ML estimates for real and hypothetical materials (not calculations).

Calculations on monoclinic IrGeBi (C2, monoclinic) with ML-r²SCAN+rVV10 yield a formation energy with spin-orbit coupling of -0.1 eV/atom.
Calculations on orthorhombic Sr2Cu3O5 (Cmmm, orthorhombic) with ML-r²SCAN yield a vibrational free energy (298 K) of 18 meV/atom.